Estimated by a model fitted to DFT

- orthorhombic ruthenium diboride (001)/hexagonal rhenium(10-11) junction: ML-r2SCAN+rVV10 work of separation 4.7 J/m²
- cubic LaZn(100)/orthorhombic CaTi₂O₄(010) junction: ML-r2SCAN+rVV10 work of separation 2 J/m²
- tetragonal selenium dioxide (100)/orthorhombic RuGa₂(010) junction: ML-r2SCAN+rVV10 work of separation 0.8 J/m²
- orthorhombic strontium zinc oxide (001)/cubic beryllium sulfide (111)B junction: ML-r2SCAN+rVV10 work of separation 1.7 J/m²
- 6H silicon carbide (0001)B/trigonal MgBe₂N₂(0001) junction: ML-r2SCAN+rVV10 work of separation 2.6 J/m²
- orthorhombic nickel monosilicide (001)/cubic lithium zinc nitride (110) junction: ML-r2SCAN+rVV10 (remark: this method failed a lab check: work of separation) work of separation 3.3 J/m²
- niobium(110)/W5Si3-type pentatungsten trisilicide (101) interface: ML-r2SCAN+rVV10 (remark: this method has passed no lab check, and failed one on pairs that react) work of separation 4.4 J/m²
- tetragonal titanium aluminide (101)/hexagonal palladium silicide (0001) junction: ML-r2SCAN+rVV10 work of separation 3.4 J/m²
- hexagonal AlTi₄N₃(0001)/rhombohedral manganese titanate (0001) junction: ML-r2SCAN+rVV10 (remark: this method failed a lab check: work of separation) work of separation 3.4 J/m²
- hexagonal YCu₅(0001)/rhombohedral SnSb₂Te₄(0001) junction: ML-r2SCAN+rVV10 (remark: this method failed a lab check: work of separation) work of separation 1.5 J/m²
- tetragonal ditantalum silicide (101)/tetragonal lanthanum oxyfluoride (001) junction: ML-r2SCAN+rVV10 (remark: this method failed a lab check: work of separation) work of separation 1.5 J/m²
- tetragonal iron palladium (101)/rhombohedral AgScO₂(01-12) junction: ML-r2SCAN+rVV10 (remark: this method failed a lab check: work of separation) work of separation 1.4 J/m²